Estimated by a model fitted to DFT

ML-predicted HSE06 hybrid DFT run on 2H-tungsten disulphide, tellurium atom occupying a sulfur lattice site next to an interstitial hydrogen atom (Te_S–H_i) finished: E_bind for (Te_S–H_i)⁺ from Te_S⁰ + H_i⁺ (isolated defects minus complex) = 0.11 eV
ML-predicted HSE06 hybrid DFT run on cubic Y2O3 (space group Ia-3), N on O's site next to interstitial C finished: E_bind for (N_O–C_i)³⁻ from N_O⁻ + C_i²⁻ (isolated defects minus complex) = -0.38 eV